{"compound": "orthorhombic CuMg2GaS4", "space_group": "Pmn21, orthorhombic", "method": "ML-r2SCAN+rVV10 and r2SCAN", "maximum longitudinal piezoelectric strain coefficient [pC/N]": 6}
{"compound": "ZnAlSF5", "space_group": "P1", "method": "ML-r2SCAN+U and HSE06", "maximum longitudinal piezoelectric strain coefficient [pC/N]": 9}
{"compound": "tetragonal AgBTe2", "space_group": "I-42d, tetragonal", "method": "ML-r2SCAN+rVV10 and r2SCAN", "maximum longitudinal piezoelectric strain coefficient [pC/N]": 3}
{"compound": "monoclinic TiSnO4", "space_group": "Cm, monoclinic", "method": "ML-r2SCAN+U and HSE06", "maximum longitudinal piezoelectric strain coefficient [pC/N]": 6}